Machine-learning estimates for materials that may not exist (not calculations):

[ML-r2SCAN with hybrid band edges] a-NdYO3 deposited on GaSb (remark: a learned potential made the glass; this method failed a lab check; 4f levels left out): ΔE_c (NdYO3 relative to GaSb) = 2.06 eV